Estimated by a model fitted to DFT

When an interstitial Cu atom paired with an interstitial Fe atom in alpha-quartz silica is calculated with ML-HSE06, the binding energy E$_{b}$ ($\mathrm{Cu_{i}}^{+}$ + $\mathrm{Fe_{i}}^{2+}$ → ($\mathrm{Cu_{i}}$–$\mathrm{Fe_{i}}$)$^{3+}$, energy cost of separating the pair) is -1.52 eV.

When the F–vacancy pair moving on the C sublattice in carbon (C) (Fd$\bar{3}$m) (diamond-cubic, 1- charge state) is calculated with ML-predicted HSE06, the migration barrier is 5.6 eV.

We ran ML-predicted HSE06 on Ta incorporated on the Al sublattice paired with a vacancy on the N sublattice in aluminum nitride (AlN) and found that its binding energy E$_{b}$ ($\mathrm{Ta_{Al}}^{0}$ + $\mathrm{V_{N}}^{0}$ → ($\mathrm{Ta_{Al}}$–$\mathrm{V_{N}}$)$^{0}$, energy cost of separating the pair) is 3.06 eV.

When interstitial P diffusion in magnesium oxide (MgO) (1+ charge state) is calculated with ML-estimated r²SCAN, the migration barrier is 1.36 eV.

We ran ML-estimated HSE06 on Fe incorporated on the Zr sublattice paired with an interstitial F atom in ordered Hf$_{0.5}$Zr$_{0.5}$O$_{2}$ (Pc) (ordered alloy structure) (remark: shallow levels aren't counted) and found that its E$_{CBM}$ - E(3-/4-) is 0.28 eV.

When C incorporated on the N sublattice paired with C incorporated on the Si sublattice in β-silicon nitride is calculated with estimated HSE06, the binding energy E$_{b}$ ($\mathrm{C_{N}}^{0}$ + $\mathrm{C_{Si}}^{0}$ → ($\mathrm{C_{N}}$–$\mathrm{C_{Si}}$)$^{0}$, energy cost of separating the pair) is 1.45 eV.

When Br on Sb's site next to Ti on Ga's site in zinc-blende GaSb (F-43m) is calculated with ML-estimated HSE06 (remark: shallow levels aren't counted), the E(2+/+) - E$_{VBM}$ is 0.09 eV.

We ran ML-HSE06 on C incorporated on the Al sublattice paired with Mn incorporated on the Al sublattice in α-alumina and found that its binding energy E$_{b}$ ($\mathrm{C_{Al}}^{2-}$ + $\mathrm{Mn_{Al}}^{-}$ → ($\mathrm{C_{Al}}$–$\mathrm{Mn_{Al}}$)$^{3-}$, energy cost of separating the pair) is 0.83 eV.

We ran ML-HSE06 on Si incorporated on the In sublattice paired with Te incorporated on the P sublattice in indium phosphide (InP) and found that its binding energy E$_{b}$ ($\mathrm{Si_{In}}^{+}$ + $\mathrm{Te_{P}}^{+}$ → ($\mathrm{Si_{In}}$–$\mathrm{Te_{P}}$)$^{2+}$, energy cost of separating the pair) is -0.44 eV.

When Fe incorporated on the Hf sublattice paired with Sr incorporated on the Hf sublattice in monoclinic hafnium oxide (P2$_{1}$/c) is calculated with estimated HSE06, the binding energy E$_{b}$ (E$_{F}$ at the CBM, energy cost of separating the pair) is -0.66 eV.

We ran ML-estimated HSE06 on F on N's site next to interstitial Na in wurtzite GaN (P63mc) and found that its binding energy E$_{b}$ ($\mathrm{F_{N}}^{0}$ + $\mathrm{Na_{i}}^{+}$ → ($\mathrm{F_{N}}$–$\mathrm{Na_{i}}$)$^{+}$, energy cost of separating the pair) is 0.44 eV.

We ran ML-predicted r²SCAN on interstitial Y diffusion in ordered Si$_{0.5}$Ge$_{0.5}$ (F$\bar{4}$3m) (ordered zinc-blende, 3+ charge state) and found that its migration barrier is 1.65 eV.

We ran surrogate r²SCAN on interstitial Ta diffusion in yttrium oxyfluoride (YOF) (R$\bar{3}$m) (rhombohedral, 2+ charge state) and found that its migration barrier is 1.89 eV.

When interstitial Re diffusion in indium oxide (In$_{2}$O$_{3}$) (Ia$\bar{3}$) (bixbyite, 1+ charge state) is calculated with ML-estimated HSE06, the migration barrier is 1.94 eV.

We ran ML-HSE06 on Pd incorporated on the Si sublattice paired with an interstitial Be atom in 4H-silicon carbide (remark: shallow levels aren't counted) and found that its E$_{CBM}$ - E(2+/+) is 3.08 eV.

When N migration by the vacancy mechanism in AlAs (F-43m) (zinc-blende, on As's site, paired with a vacancy of As, charge -1) is calculated with ML-predicted r²SCAN, the migration barrier is 2.57 eV.